To the reader: each result here is what a machine-learned model estimates the named functional would give, not a calculation or measurement. Some random noise has been added.

Within ML-estimated HSE06, the complex binding energy (sum of the two neutral formation energies minus that of the neutral pair) for interstitial Hf as a nearest neighbour of a substitutional B atom in germanium comes to 1.4 eV.
Based on ML-estimated r2SCAN, the bulk-to-interface transfer energy (dopant energy at the best interface site minus that in the semiconductor) for the Ti_i defect at the interface of Si(111) with an overlayer of LaGe (remark: an idealized interface) is estimated at about -0.93 eV.
With the ML-estimated r2SCAN functional, the dopant segregation energy for Te substituting for Si located at the Si(001)/amorphous Hf2La2O7 boundary (remark: an idealized interface; a learned potential made the glass) works out to -1.04 eV.
Our ML-estimated HSE06 estimate of the pair binding energy for one Hf atom in an interstitial position in the first coordination shell of an extra Au atom between lattice sites in Cu2O (remark: all defects neutral) is about 1.6 eV.
